Machine-learning estimates, not calculations

[estimated r2SCAN+rVV10] cubic MgAu(100)/A15 W(110): work of separation = 3.37 J/m²